Surrogate-model predictions

[ML-r²SCAN+rVV10] film of hexagonal CoSn(0001) on hexagonal ZrTe(10-10): ideal work of separation (W_sep) = 1.26 J m⁻²
[ML-r²SCAN+rVV10] film of orthorhombic PtSi(100) on tetragonal PdHg(101): ideal work of separation (W_sep) = 2.37 J m⁻²
[ML-r²SCAN+rVV10] film of cubic NaBr(100) on orthorhombic Cu2MgSiSe4(010): ideal work of separation (W_sep) = 0.24 J m⁻²
[ML-r²SCAN+rVV10] film of orthorhombic YSi(010) on cubic LaNi2(111): ideal work of separation (W_sep) = 1.99 J m⁻²
[ML-r²SCAN+rVV10] Pnnm CrB4(101) on Fm-3m CoSi2(110): ideal work of separation (W_sep) = 3.37 J m⁻²
[ML-r²SCAN+rVV10] Pm-3m ScPd3(100) on C2/m Gd3BiO3(100) (remark: this method failed a lab check: work of separation): ideal work of separation (W_sep) = 2.23 J m⁻²
[ML-r²SCAN+rVV10] film of hexagonal Pt2Si3(10-10) on cubic TiIr3(100): ideal work of separation (W_sep) = 4.32 J m⁻²
[ML-r²SCAN+rVV10] film of cubic TiIr3(110) on cubic HfRu(100): ideal work of separation (W_sep) = 5.69 J m⁻²